Rough figures, taken from calculations and perturbed at random

Task: estimate the approximate DFT-HSE06 result for La_i diffusion in corundum alumina (q = +3) (remark: r2SCAN's barrier changed by -0.49 eV from the smaller supercell to the larger, so it may not be converged in the cell's size; In r2SCAN a form with the displaced host atom further from the guest, or the host further rearranged, lies up to 0.6 eV below the lowest compact form).
Answer: migration barrier (in all three dimensions) 4.74 eV

Task: estimate the approximate DFT-HSE06 result for vacancy-mediated As diffusion on the Si sublattice in 4H-silicon carbide (q = -2, unpaired electrons: 1).
Answer: migration barrier (within the (0 0 1) plane) 3.17 eV

Task: estimate the approximate DFT-HSE06 result for C_i diffusion in α-quartz germanium dioxide (q = 0).
Answer: migration barrier (along [0 0 1]) 2.93 eV